These calculated values have been blurred a little, so none is exact

We ran approximate r2SCAN on interstitial Cr atoms [0] in θ-Al2O3 (unpaired electrons: 4) and found that its rate-limiting migration barrier (along [0 1 0]) is 0.12 eV. When carbon migration by the interstitial mechanism in Ga2O3 [C2/m] (β-phase, charge +4) is calculated with approximate r2SCAN, the migration barrier (along [0 1 0]) is 1.24 eV. When the P_Si-F_i pair in α-quartz SiO2 [P3221] is calculated with approximate HSE06 (remark: P_Si–F_i(0) is lower with its parts further apart; F_i can rearrange into a lower defect), the complex binding energy, P_Si(+1) + F_i(-1) → P_Si–F_i(0) is 1.2 eV. When a H_i interstitial beside a vacant silicon site in 4H-SiC is calculated with approximate HSE06 (remark: v_Si–H_i(+1) can rearrange into a lower defect; v_Si–H_i can rearrange into a lower defect; at or just beyond a band edge in HSE06), the ε(+1/0) − E_V is -0.23 eV. We ran approximate HSE06 on W on the Hf sublattice paired with substitutional Y on the Zr site at nearest-neighbour distance in HfZrO4 [Pc] (an ordered alloy) and found that its energy lowering upon pairing, W_Hf(+2) + Y_Zr(-1) → W_Hf–Y_Zr(+1) is 0.11 eV. We ran approximate HSE06 on Zr on the Hf sublattice as a nearest neighbour of a vacancy left by a missing O atom in monoclinic HfO2 and found that its binding energy (attraction positive) for Zr_Hf(-1) + v_O(-1) → Zr_Hf–v_O(-2) is 0.11 eV. We ran approximate HSE06 on O on N's site next to P on N's site in wurtzite GaN and found that its Fermi-level-dependent binding energy at mid-gap is 0.4 eV. We ran approximate HSE06 on phosphorus substituting for silicon paired with the silicon vacancy in silicon (remark: the host may rearrange around v_Si(-2)) and found that its binding energy (positive if they attract) (Fermi level at the conduction band's bottom) is 1.21 eV.